Neither calculated nor measured, every value below is a machine-learned model's estimate of what the named method would find. Some random noise has been added.

Our ML-HSE06 hybrid DFT estimate of the binding energy for neutral defects (> 0 is attractive) for beryllium at the copper position neighboring sulfur at the oxygen position (BeCu–SO) in cuprite copper(I) oxide is -0.28 eV.
ML-r2SCAN meta-GGA puts the dopant segregation energy (positive if the dopant prefers the semiconductor interior to every interface site) for interstitial Cu at the Pt₂Ge (Fe2P type)/Si(111) interface (remark: an idealized interface) at -1.84 eV.
What does ML-r2SCAN meta-GGA give for the best-site segregation energy of the Pt₂Ga₃/Si(111) heterointerface hosting the Li interstitial (remark: an idealized interface)? about -0.5 eV.
The ML-r2SCAN+rVV10 data give the relaxed separation work (lower of the values for leaving the impurity on the film or on the substrate) for the interface between Co(0001) and Sn-ended orthorhombic perovskite-structured SrSnO₃(010) containing Mn at a coverage of 2/3 ML (remark: this method failed a lab check: a work of adhesion's change between two substrates) as 2.8 J m⁻².
Here the relaxed work of adhesion for Mg(0001) in contact with V-ended A15-structured V₃Si(001) across an interface containing 1.8e14 Mn atoms per square centimetre (remark: this method has passed no lab check, and failed one on pairs that react) is given by ML-r2SCAN+rVV10 as 2.3 J m⁻².
Within ML-r2SCAN meta-GGA, the segregation energy (energy change on moving the dopant from inside the semiconductor to its most stable interface site) for S substituting for Si at the interface of Si(110) with an overlayer of Gd₃Si₅ (AlB2 type with ordered vacancies) (remark: an idealized interface) comes to -3.9 eV.
For litharge-structured PbO(001) coated with Ru(0001), with a sheet density of 1.3e15 Ti atoms per cm² at the boundary (remark: this method failed a lab check: a work of adhesion's change between two substrates), the work of separation after relaxation at the ML-r2SCAN+rVV10 level of theory is 0.6 J m⁻².
The E_bind (neutral pair from neutral constituents, positive if bound) obtained with ML-HSE06 hybrid DFT for interstitial Co next to interstitial O in zinc-blende SiGe (F-43m, an ordered alloy) is 0.52 eV.
System: a vacancy of Te next to interstitial vanadium in zinc-blende CdTe (F-43m); functional: ML-HSE06 hybrid DFT; complex binding energy (neutral defects, > 0 is attractive): about 2.0 eV.
Turning to a single Al atom replacing Ge at the boundary between Ge(111) and a film of Ta (bcc) (remark: an idealized interface), the ML-r2SCAN meta-GGA segregation energy (minimum dopant energy over interface sites minus its energy within the semiconductor) amounts to -0.1 eV.
For the association energy (neutral pair from neutral constituents, energy released on pairing) for a pair made of a Hf interstitial defect and Ni at a substitutional site (Hfᵢ–Ni_{Ge}) in germanium, the ML-HSE06 hybrid DFT value is 2.6 eV.
For interstitial C next to interstitial Co in zinc-blende AlAs (F-43m), ML-HSE06 hybrid DFT gives the binding energy (energy cost of separating the pair) for neutral pair from neutral constituents as about 2.6 eV.
